Surrogate-model predictions

At the ML-estimated r²SCAN+rVV10 level, hexagonal manganese bismuth (10-10) on top of NaCl-type lanthanum bismuthide (100) shows a work of separation W<sub>sep</sub> of 0.8 J m⁻².

According to ML-estimated r²SCAN+rVV10, Pbcn W2C(010) on R-3m Pt2Te3(0001) has a work of separation W<sub>sep</sub> of 2 J m⁻².

According to ML-estimated r²SCAN+rVV10, P4/nmm ThOTe(001) on I4/mcm TlInTe2(110) has a work of separation W<sub>sep</sub> of 0.3 J m⁻².

At the ML-estimated r²SCAN+rVV10 level, cubic LaNi<sub>2</sub>(100) on top of cubic LaZn(100) shows a work of separation W<sub>sep</sub> of 2.6 J m⁻².

At the ML-estimated r²SCAN+rVV10 level, P4/mmm CoPt(001) on P63/mmc Ta3AlC2(0001) shows a work of separation W<sub>sep</sub> of 6 J m⁻².

According to ML-estimated r²SCAN+rVV10, AuCu3-type TmIn<sub>3</sub>(100) on top of cubic TiW(100) [bcc (100)] has a work of separation W<sub>sep</sub> of 3.4 J m⁻².

At the ML-estimated r²SCAN+rVV10 level, Pnnm PtGe2(110) on Pnma SrZrO3(001) (remark: this method failed a lab check: work of separation) shows a work of separation W<sub>sep</sub> of 1.3 J m⁻².

At the ML-estimated r²SCAN+rVV10 level, Pm-3m Pd3Sn(111) on I4/mmm Ba2SnO4(001) (remark: this method failed a lab check: work of separation) shows a work of separation W<sub>sep</sub> of 0.7 J m⁻².

At the ML-estimated r²SCAN+rVV10 level, I41md NbAs(001) on P21212 Pd7Se4(010) shows a work of separation W<sub>sep</sub> of 3.6 J m⁻².

According to ML-estimated r²SCAN+rVV10, P63/mmc Re(10-11) on P63/mcm Y5Ge3(10-10) has a work of separation W<sub>sep</sub> of 3.9 J m⁻².

At the ML-estimated r²SCAN+rVV10 level, the FeSi-structured cobalt monosilicide (110)–cobalt aluminide (110) interface (remark: this method has passed no lab check, and failed one on pairs that react) shows a work of separation W<sub>sep</sub> of 3.2 J m⁻².

At the ML-estimated r²SCAN+rVV10 level, anti-ThCr2Si2-type Gd<sub>2</sub>BiO<sub>2</sub>(001) on top of cubic LaZn(100) shows a work of separation W<sub>sep</sub> of 2.9 J m⁻².

According to ML-estimated r²SCAN+rVV10, monoclinic Ir<sub>4</sub>Si<sub>5</sub>(001) on top of tin selenide (010) (Cmcm) (remark: this method failed a lab check: work of separation) has a work of separation W<sub>sep</sub> of 1 J m⁻².

At the ML-estimated r²SCAN+rVV10 level, I4/mmm WSi2(110) on Immm Na2PtO2(001) (remark: this method failed a lab check: work of separation) shows a work of separation W<sub>sep</sub> of 0.9 J m⁻².

According to ML-estimated r²SCAN+rVV10, Fm-3m LuS(100) on Pmc21 AlGaN2(100) [wurtzite (11-20)] (remark: this method failed a lab check: work of separation) has a work of separation W<sub>sep</sub> of 2.3 J m⁻².

According to ML-estimated r²SCAN+rVV10, Fm-3m Co(110) on Pnma Cr3C2(001) has a work of separation W<sub>sep</sub> of 4.8 J m⁻².

According to ML-estimated r²SCAN+rVV10, tetragonal Nb<sub>5</sub>Te<sub>4</sub>(100) on top of monoclinic copper germanium sulfide (010) (remark: this method failed a lab check: work of separation) has a work of separation W<sub>sep</sub> of 0.8 J m⁻².

At the ML-estimated r²SCAN+rVV10 level, TiSi2-type RuAl<sub>2</sub>(001) on top of trigonal Ge<sub>2</sub>As<sub>2</sub>Te<sub>5</sub>(0001) shows a work of separation W<sub>sep</sub> of 1.3 J m⁻².

At the ML-estimated r²SCAN+rVV10 level, Im-3m Li(110) on R3c LiNbO3(11-20) (remark: this method failed a lab check: work of separation) shows a work of separation W<sub>sep</sub> of 1.7 J m⁻².

According to ML-estimated r²SCAN+rVV10, monoclinic zirconium tritelluride (001) on top of orthorhombic sodium pentasulfide (110) (remark: this method failed a lab check: work of separation) has a work of separation W<sub>sep</sub> of 0.2 J m⁻².

At the ML-estimated r²SCAN+rVV10 level, tetragonal tin(100) on top of rock-salt indium monotelluride (111) shows a work of separation W<sub>sep</sub> of 0.8 J m⁻².

At the ML-estimated r²SCAN+rVV10 level, hexagonal Ti<sub>2</sub>AlC(0001) on top of cubic aluminum phosphide (110) (remark: this method failed a lab check: work of separation) shows a work of separation W<sub>sep</sub> of 3.1 J m⁻².

According to ML-estimated r²SCAN+rVV10, tetragonal Ti<sub>5</sub>Te<sub>4</sub>(110) on top of orthorhombic AlGaN<sub>2</sub>(100) [wurtzite (11-20)] (remark: this method failed a lab check: work of separation) has a work of separation W<sub>sep</sub> of 1 J m⁻².

According to ML-estimated r²SCAN+rVV10, tetragonal dititanium nitride (110) on top of tetragonal cadmium diarsenide (110) (remark: this method failed a lab check: work of separation) has a work of separation W<sub>sep</sub> of 3.4 J m⁻².

According to ML-estimated r²SCAN+rVV10, Pm-3m CuAu3(110) on P-4m2 AlInP2(112) [zincblende (110)] (remark: this method failed a lab check: work of separation) has a work of separation W<sub>sep</sub> of 1.9 J m⁻².

According to ML-estimated r²SCAN+rVV10, Pm-3m MgAg(110) on P-6m2 MoP(0001) has a work of separation W<sub>sep</sub> of 3 J m⁻².

According to ML-estimated r²SCAN+rVV10, cubic YPd<sub>3</sub>(100) on top of hexagonal tungsten carbide (10-10) has a work of separation W<sub>sep</sub> of 4 J m⁻².

At the ML-estimated r²SCAN+rVV10 level, tetragonal CuMnAs(100) on top of tetragonal Ba<sub>2</sub>ZnN<sub>2</sub>(101) (remark: this method failed a lab check: work of separation) shows a work of separation W<sub>sep</sub> of 0.7 J m⁻².

At the ML-estimated r²SCAN+rVV10 level, hexagonal AuSn(10-11) on top of D022 NbGa<sub>3</sub>(101) shows a work of separation W<sub>sep</sub> of 2.1 J m⁻².

At the ML-estimated r²SCAN+rVV10 level, F-43m TiPtGe(100) on P4/nmm BaHCl(101) shows a work of separation W<sub>sep</sub> of 1.4 J m⁻².

According to ML-estimated r²SCAN+rVV10, tetragonal barium hydride iodide (001) on top of silica(100) (I-42d) has a work of separation W<sub>sep</sub> of 0.9 J m⁻².

At the ML-estimated r²SCAN+rVV10 level, cubic scandium trialuminide (111) on top of orthorhombic lanthanum gallate (110) (remark: this method failed a lab check: work of separation) shows a work of separation W<sub>sep</sub> of 1.4 J m⁻².